Rough figures, taken from calculations and perturbed at random

approximate HSE06 gives interstitial O paired with interstitial O in monoclinic HfO2 a binding energy (positive if they attract) (O_i(-2) + O_i(0) → O_i–O_i(-2)) of -0.04 eV.